Calculated results with some random noise added

approximate HSE gives N on O's site next to N on O's site in hexagonal La2O3 (space group P-3m1) (remark: a level of N_O–N_O may be missing) a (+2/−2) charge transition level above the VBM of 2.21 eV.

approximate HSE gives the vacancy-phosphorus pair (V_Si–P_Si) in β-Si3N4 (space group P6_3/m) (remark: the host may rearrange around P_Si–v_Si(+1); the host may rearrange around P_Si–v_Si(0); P_Si–v_Si can rearrange into a lower defect) a (+1/0) charge transition level above the VBM of -0.55 eV.

approximate HSE gives the hydrogen-hafnium pair (H_i–Hf_Ge) in alpha-quartz GeO2 (space group P3_121) (remark: the host may rearrange around Hf_Ge–H_i(-1)) a (+1/−1) charge transition level above the VBM of 4.88 eV.

approximate HSE predicts that the fluorine-boron pair (F_C–B_Si) in 4H-SiC has a (+2/0) charge transition level above the VBM of 2.14 eV.

approximate HSE predicts that the nitrogen-lanthanum pair (N_O–La_Hf) in ferroelectric orthorhombic HfO2 has a (0/−2) charge transition level above the VBM of 2 eV.

approximate HSE gives a substitutional tin impurity at the zinc site (Sn_Zn) in zincite (ZnO) (remark: at or just beyond a band edge in HSE06) a (+1/0) charge transition level above the VBM of 2.94 eV.

approximate HSE gives the magnesium-magnesium pair (Mg_Al–Mg_Al) in rhombohedral AlLaO3 (space group R-3c) (remark: the host may rearrange around Mg_Al–Mg_Al(0)) a (0/−2) charge transition level above the VBM of 0.81 eV.

approximate HSE predicts that the fluorine-carbon pair (F_i–C_Si) in low quartz (SiO2) (remark: some electrons of C_Si–F_i(-3) may be the host's own; C_Si–F_i(-3) may not be converged; C_Si–F_i can rearrange into a lower defect) has a (−2/−3) charge transition level above the VBM of 7.22 eV.

approximate HSE predicts that the zirconium-hafnium pair (Zr_Al–Hf_Al) in corundum (Al2O3) has a (+2/+1) charge transition level above the VBM of 5.16 eV.

approximate HSE gives a substitutional tin impurity at the aluminum site (Sn_Al) in 2H-AlN a (+1/−1) charge transition level above the VBM of 4.86 eV.

approximate HSE gives the vacancy-carbon pair (V_N–C_N) in hexagonal BN (remark: C_N–v_N(+2) has rearranged away from the named sites) a (+2/+1) charge transition level above the VBM of 0.27 eV.

approximate HSE predicts that a substitutional carbon impurity at the oxygen site (C_O) in monoclinic ZrO2 has a (+3/−2) charge transition level above the VBM of 2.72 eV.

approximate HSE gives the carbon-arsenic pair (C_As–As_B) in c-BAs (remark: As_B–C_As(+1) can rearrange into a lower defect; As_B–C_As(0) can rearrange into a lower defect; As_B–C_As can rearrange into a lower defect) a (+1/0) charge transition level above the VBM of 1.53 eV.

approximate HSE predicts that the fluorine-carbon pair (F_O–C_O) in β-Ga2O3 (remark: C_O–F_O(+5) may not be converged; the host may rearrange around C_O–F_O(+3)) has a (+5/+3) charge transition level above the VBM of 1.97 eV.

approximate HSE predicts that the scandium-arsenic pair (Sc_Ga–As_N) in wurtzite GaN has a (+2/+1) charge transition level above the VBM of 0.24 eV.

approximate HSE predicts that Ga on Cd's site next to Ga on Cd's site in zinc-blende CdTe (space group F-43m) has a (+2/0) charge transition level above the VBM of 1.34 eV.